Neural-network predictions (not first-principles results).

Compound & Method & Remark & Estimated Tauc gap [eV] \\
\hline
amorphous Ge$_{0.16}$Te$_{0.48}$Se$_{0.36}$ & ML-r2SCAN with HSE06's shift & a learned potential made the glass; this method failed a lab check & 0.90 \\